About these data: all values are estimated by a machine-learned model of the named method and are neither calculated nor measured. Some random noise has been added.

Estimated best-site segregation energy for substitutional S at the interface of germanium(110) with an overlayer of tantalum carbide (remark: an idealized interface) (estimated DFT-r2SCAN): -3.3 eV.
The film-substrate work of separation (including relaxation, with the impurity remaining on the surface where it is more stable) that estimated DFT-r2SCAN assigns to the tungsten(110)-on-polar orthorhombic hafnia-type hafnium oxide (110) interface carrying 6.8 atoms/nm² of O (remark: not checked against measurements) is 1.17 J m⁻².
The value we adopt for the estimated DFT-HSE06 interstitial detachment energy (cost of moving the added interstitial far from the cluster, all species neutral) of the defect in Si-I made by adding an extra Li atom between lattice sites to a complex of one vacancy and one Te on adjoining lattice sites is 1.6 eV.
Applied to P_Ga-Si_Sb in gallium(III) antimonide (GaSb), estimated DFT-HSE06 gives the binding energy of the complex (neutral pair from neutral constituents, positive = bound) as about 1.02 eV.
The work of separation after relaxation for an overlayer of titanium(0001) on niobium monoxide (110) with Cl at a coverage of 0.40 ML at the buried interface (remark: not checked against measurements), according to estimated DFT-r2SCAN, is 1.75 J m⁻².
The interstitial-to-cluster binding energy for the complex formed when one Li atom in an interstitial position joins a single Bi2V defect in Si (remark: all defects neutral), according to estimated DFT-HSE06, is about 1.3 eV.
Going by estimated DFT-HSE06, the binding energy (neutral defects, energy released on pairing) for Cl on O's site next to Cl on O's site in rutile TiO2 (P42/mnm) should be about -0.3 eV.
For the tungsten(110)/Hf-terminated strontium hafnate (101) interface after the addition of 6.0e14 Cl atoms per square centimetre (remark: this method failed a lab check: a work of adhesion's change between two substrates), the relaxed work of separation (cost per unit area of detaching the film, with the impurity on the more favourable face) expected from estimated r2SCAN+rVV10 is about 0.6 J m⁻².
The complex binding energy (neutral defects, positive means attraction) for the Se_Te-Na_Cd complex in zinc-blende CdTe, according to estimated DFT-HSE06, is 0.2 eV.
The relaxed work of adhesion that estimated r2SCAN+rVV10 assigns to the antimony(0001)/B-terminated zirconium diboride (0001) boundary decorated with Mg impurities at 6.7e14 cm⁻² (remark: this method has passed no lab check, and failed one on pairs that react) is 1.5 J m⁻².
The predicted relaxed work of separation (cost per unit area of detaching the film, with the impurity on the more favourable face) for the gold(111)-on-osmium dioxide (110) interface carrying an amount of Ti equivalent to 0.33 ML (remark: not checked against measurements), using estimated DFT-r2SCAN, is about 1.4 J m⁻².
Modelling the nickel germanide (MnP type)/germanium(111) interface with the Mg-on-Ge substitution (remark: an idealized interface) with estimated DFT-r2SCAN, one finds that the segregation energy per atom (most stable interface position minus a position inside the semiconductor) is -1.70 eV.
Entry for the complex formed by a substitutional Ag impurity and a substitutional Al impurity in Si-I: estimated DFT-HSE06 binding energy (neutral defects, positive = bound) = 0.5 eV.
The estimated DFT-HSE06 functional places the binding energy of the complex (> 0 is attractive) for neutral defects for a Ti–Se defect pair (Tiᵢ–Se(N)) in wurtzite AlN at -0.6 eV.
Property: relaxed work of separation (impurity left on the energetically preferred surface); system: bismuth oxychloride (001) covered first with a sheet density of 9.3e14 H atoms per cm² and then with nickel(001) (remark: not checked against measurements); estimated DFT-r2SCAN value: 0.16 J m⁻².
Turning to O at a substitutional site neighboring La at a substitutional site in diamond (carbon), the estimated DFT-HSE06 pair binding energy (> 0 is attractive) for neutral pair from neutral constituents amounts to 6.4 eV.
Note on the iridium(111)/PtCoO2(11-20) boundary decorated with 0.44 ML of C (remark: this method has passed no lab check, and failed one on pairs that react): relaxed separation work (lower of the values for leaving the impurity on the film or on the substrate) with estimated r2SCAN+rVV10 is 2.29 J m⁻².
The estimated r2SCAN+rVV10 prediction for the relaxed work of separation of the bismuth(0001)/nickel disilicide (110) boundary decorated with Zr at an areal density of 7.3 nm^-2 (remark: this method has passed no lab check, and failed one on pairs that react) is about 2.0 J m⁻².
